Machine-learning estimates for real and hypothetical materials.

[ML-r2SCAN+rVV10] a-Ge0.29As0.37Se0.11S0.23 (remark: a learned potential made the glass): density = 4.20 g/cm³
[ML-r2SCAN+rVV10] amorphous Si76Zr24 oxynitride with 15% N (remark: a learned potential made the glass): density = 3.05 g/cm³
[ML-r2SCAN] Fe0.54Co0.25B0.21 metallic glass (remark: a learned potential made the glass): density = 7.63 g/cm³
[ML-r2SCAN+rVV10] amorphous silicon-arsenic-antimony-selenium (5 at.% Si, 42 at.% As, 20 at.% Sb and 33 at.% Se) (remark: a learned potential made the glass): density = 4.84 g/cm³
[ML-r2SCAN+rVV10] a-Te0.41Ti0.37Ta0.22O2.11 (remark: a learned potential made the glass): density = 5.53 g/cm³
[ML-r2SCAN+rVV10] a-Ag0.26S0.74 (remark: a learned potential made the glass): density = 3.98 g/cm³
[ML-r2SCAN+rVV10] amorphous Al64Zr18Ti18 oxide (remark: a learned potential made the glass): density = 3.84 g/cm³
[ML-r2SCAN+rVV10] a-Ge0.18Sb0.15Te0.5S0.17 (remark: a learned potential made the glass): density = 5.09 g/cm³
[ML-r2SCAN] a-Co0.23B0.61N0.16 (remark: a learned potential made the glass): density = 5.47 g/cm³
[ML-r2SCAN+rVV10] a-Ge0.53As0.21Se0.26 (remark: a learned potential made the glass): density = 4.94 g/cm³
[ML-r2SCAN+rVV10] a-Hf0.59Si0.19Ba0.18Zr0.04O1.82 (remark: a learned potential made the glass): density = 7.00 g/cm³
[ML-r2SCAN+rVV10] a-Al0.68Nb0.18W0.14O1.89 (remark: a learned potential made the glass): density = 4.23 g/cm³
[ML-r2SCAN+rVV10] a-SiCaLaOxNy (Si:Ca:La = 79:10:11, O:N = 55:45) (remark: a learned potential made the glass): density = 3.29 g/cm³
[ML-r2SCAN+rVV10] amorphous La42Co37Hf21 oxide (remark: a learned potential made the glass): density = 6.82 g/cm³
[ML-r2SCAN+rVV10] amorphous Ga60Sn21Zn19 oxide (remark: a learned potential made the glass): density = 5.68 g/cm³
[ML-r2SCAN+rVV10] amorphous Si91Ba9 oxynitride with 33% N (remark: a learned potential made the glass): density = 2.90 g/cm³